Learned estimates of DFT results for materials that may not exist.

| compound | space group | case | functional | remark | result |
|---|---|---|---|---|---|
| Pd₅PtAu₆(001) | Immm | - | ML-RPBE | - | DFT (RPBE) adsorption energy for Cl* -0.21 eV |
| Ta with O in solid solution (700 K) | - | - | ML-DFT-r2SCAN | - | intergranular segregation free energy -1.35 eV |
| CaAlGeH | P3m1 | - | ML-DFT-r2SCAN | - | formation energy from the elements -0.56 eV atom⁻¹ |
| Ga₃ScSb₄ | P4̄3m | - | ML-DFT-HSE06 | - | clamped-ion dielectric permittivity ε(∞) 13.1 |
| amorphous Sn40Zn30In30 oxide | - | - | ML-DFT-r2SCAN | a learned potential made the glass | ε(0) 15.2 |
| TaCoW₃ | Cmcm | - | ML-DFT-r2SCAN | - | G 126 GPa |
| LiGa₃Te₂Se₂(001) | P4̄m2 | from the bulk band edges | ML-DFT-HSE06 | - | E_vac − E_VBM 4.36 eV |
| Al₀.₆₇Y₀.₁₆Sc₀.₁₁Si₀.₀₆Ox glass | - | - | ML-DFT-r2SCAN | a learned potential made the glass | ΔEf -3.29 eV atom⁻¹ |
| RbCaMnBr₅ | C2/c | - | ML-DFT-HSE06 | - | clamped-ion dielectric permittivity ε(∞) 2.79 |
| Fe3Zn on amorphous SiO2 | - | - | ML-DFT-r2SCAN | a learned potential made the glass; this method failed a lab check | effective work function (EWF) 4.03 eV |
| Li₆Nb₂Ge₃O₉ | Pm | - | ML-r2SCAN+U | - | G 54 GPa |
| BiSc3O6 | Pmc21 | (011) surface | ML-r2SCAN+rVV10 | - | E_vac − E_VBM 5.65 eV |
| La₂O₃ (011̄1) [P3̄m1] with a KPrO₂ (0001) [R3̄m] overlayer | - | - | ML-r2SCAN+rVV10 with HSE06 band edges | 4f levels left out | valence-band offset (film minus the substrate) 2.98 eV |
| Tl₃BSe₃ | P2₁/m | Tl interstitial, defect formation energy minimized over growth conditions | ML-r2SCAN+rVV10 with HSE06 band edges | further charges may be stable | E_form (EF at midgap) 1.34 eV |
| Sb₂S₃ (100) [Pnma] with an AgBr (100) [Fm3̄m] overlayer | - | - | ML-r2SCAN+rVV10 with HSE06 band edges | - | valence-band offset (film minus the substrate) 0.34 eV |
| Ba₂GeMoO₆ | P1 | - | ML-r2SCAN+U and HSE06 | - | clamped-ion dielectric permittivity ε(∞) 4.72 |
| MgAg on top of AlN (101̄0) | - | - | ML-r2SCAN with HSE06 band edges | this method failed a lab check | electron injection barrier 2.72 eV |
| LaCu2 on InGaP2(110) | - | - | ML-DFT-r2SCAN | - | interface energy per unit area -1.38 J/m² |
| Mg2P2O7 | C2/m | Li on Mg's site | ML-r2SCAN with HSE06 band edges | further charges may be stable | charge-state transition level (0/−1) referenced to the VBM 1.82 eV |
| ScNbPRhO₈ | P1̄ | - | ML-DFT-r2SCAN | - | clamped-ion dielectric permittivity ε(∞) 5.42 |
| ZrSiGeO₆ | Pbcn | - | ML-DFT-r2SCAN | - | G 130 GPa |
| Li₃MoN₃ | Cc | - | ML-r2SCAN+rVV10 | - | bulk modulus 80 GPa |
| MgGeAsP | I2₁2₁2₁ | - | ML-DFT-r2SCAN | - | clamped-ion dielectric permittivity ε(∞) 9.0 |
| Pt3Ni on amorphous SiO2 | - | - | ML-DFT-r2SCAN | a learned potential made the glass | work per unit area to separate the interface without relaxation 0.53 J/m² |